# Neural-network predictions (not first-principles results)

We ran ML-r2SCAN meta-GGA on Au11Bi2Zn6Al (space group P-42_1m) and found that its absorptive part of the interband relative permittivity at 0.5 eV is 134.
When AuRh4Pt2Al6Y6 (space group C2) is calculated with ML-r2SCAN meta-GGA, the absorptive part of the interband relative permittivity at 0.5 eV is 81.